Calculated results with some random noise added

| Compound | Space group | System | Method | (1-/0) thermodynamic transition level above the valence band edge [eV] |
|---|---|---|---|---|
| monoclinic hafnium oxide | P2_1/c, No. 14 | defect pair of an O monovacancy and an Y-on-Hf substitution | approximate HSE06 | 4.71 |
| alpha-Al2O3 | R-3c | N on O's site next to Zn on Al's site | approximate HSE06 | 2.14 |